Surrogate-model predictions

When P63/mmc BN(0001) on P-3m1 Ag2BaS2(0001) is calculated with surrogate r2SCAN+rVV10, the work of separation is 0.44 J/m².
We ran surrogate r2SCAN+rVV10 on a SiGe(110) [F-43m]/K3P(0001) [P63/mmc] junction and found that its work of separation is 0.67 J/m².
When a NdSe(100) [Fm-3m]/FeRh(100) [Pm-3m] junction is calculated with surrogate r2SCAN+rVV10, the work of separation is 2.39 J/m².
We ran surrogate r2SCAN+rVV10 on an YPt3(111) [Pm-3m]/SiO2(101) [P41212] junction (remark: this method failed a lab check: work of separation) and found that its work of separation is 2.49 J/m².
We ran surrogate r2SCAN+rVV10 on a TbAs(100) [Fm-3m]/InP(100) [F-43m] junction (remark: this method failed a lab check: work of separation) and found that its work of separation is 1.19 J/m².
When Pm-3m VTc(110) on Cmc21 Ag5SbS4(110) is calculated with surrogate r2SCAN+rVV10 (remark: this method failed a lab check: work of separation), the work of separation is 2.64 J/m².
When a RuAl(111) [Pm-3m]/GaS(0001) [P63/mmc] junction is calculated with surrogate r2SCAN+rVV10 (remark: this method failed a lab check: work of separation), the work of separation is 1.31 J/m².
We ran surrogate r2SCAN+rVV10 on a PtGe2(010) [Pnnm]/Ru2Si(001) [Pnma] junction and found that its work of separation is 2.96 J/m².
When a Cu3Au(100) [Pm-3m]/TiSi(001) [Pnma] junction is calculated with surrogate r2SCAN+rVV10, the work of separation is 3.26 J/m².
When Im-3m Nb(110) on Fm-3m Rb2Te(110) is calculated with surrogate r2SCAN+rVV10 (remark: this method failed a lab check: work of separation), the work of separation is 0.81 J/m².
When a Si3N4(10-10) [P31c]/PbTe(110) [Fm-3m] junction is calculated with surrogate r2SCAN+rVV10, the work of separation is 1.27 J/m².
We ran surrogate r2SCAN+rVV10 on Pm-3m AuZn(110) on I4/m Ti4O5(100) and found that its work of separation is 2.06 J/m².
We ran surrogate r2SCAN+rVV10 on an YIr2(110) [Fd-3m]/Ti2GaN(0001) [P63/mmc] junction and found that its work of separation is 5.13 J/m².
We ran surrogate r2SCAN+rVV10 on a Co2MnAl(100) [Fm-3m]/CuAl(001) [C2/m] junction and found that its work of separation is 4.08 J/m².
When a BaNbO3(111) [Pm-3m]/TeO2(101) [P41212] junction is calculated with surrogate r2SCAN+rVV10 (remark: this method failed a lab check: work of separation), the work of separation is 3.09 J/m².
We ran surrogate r2SCAN+rVV10 on P63mc CdSe(10-10) on R-3m KSmS2(0001) and found that its work of separation is 0.33 J/m².
We ran surrogate r2SCAN+rVV10 on the LaGaO3(100)/Pt(111) interface (remark: this method failed a lab check: a work of adhesion's change between two substrates) and found that its work of separation is 1.44 J/m².
We ran surrogate r2SCAN+rVV10 on a TaO2(110) [P42/mnm]/BN(0001) [P63/mmc] junction (remark: this method failed a lab check: work of separation) and found that its work of separation is 0.37 J/m².
When a WP2(021) [Cmc21]/ZrMo2(110) [Fd-3m] junction is calculated with surrogate r2SCAN+rVV10, the work of separation is 4.43 J/m².
We ran surrogate r2SCAN+rVV10 on P63/mmc YSF(10-10) on Pm-3m SrTiO3(110) and found that its work of separation is 1.07 J/m².
When a DyCl3(010) [Cmcm]/Bi2Te2S(0001) [R-3m] junction is calculated with surrogate r2SCAN+rVV10, the work of separation is 0.19 J/m².
When the NaF(110)/Mg(0001) interface is calculated with surrogate r2SCAN+rVV10 (remark: this method failed a lab check: a work of adhesion's change between two substrates), the work of separation is 0.51 J/m².
We ran surrogate r2SCAN+rVV10 on a NiMnSb(100) [F-43m]/TaSi2(0001) [P6422] junction and found that its work of separation is 3.75 J/m².
We ran surrogate r2SCAN+rVV10 on the WSi2(001)/Ru(0001) interface (remark: this method has passed no lab check, and failed one on pairs that react) and found that its work of separation is 4.63 J/m².